Machine-learning estimates, not calculations

estimated r2SCAN+rVV10 run on cubic Ag(111) deposited on rhombohedral NaHoS₂(10-11) (remark: this method failed a lab check: work of separation) finished: W_sep = 0.8 J/m^2